Predictions of a model fitted to DFT for real and hypothetical materials (not first-principles results)

triclinic Al2 Hg4 K2 S1 Te10 (space group P1, no. 1), temperature: 300 by ML-r2SCAN+rVV10 -> average LTC at 300 K excluding isotope scattering, from r2SCAN Boltzmann transport calculations 0.310 W/m·K
tetragonal Ga1 Na1 Te4 Zn2(110) surface (space group I-42m, no. 121) by ML-r2SCAN+rVV10 -> surface energy σ 0.36 J m-2